Estimated by a model fitted to DFT

When vacancy-mediated platinum diffusion on the silicon sublattice in orthorhombic NiSi (space group Pnma) is calculated with surrogate r2SCAN, the migration barrier is 1.99 eV.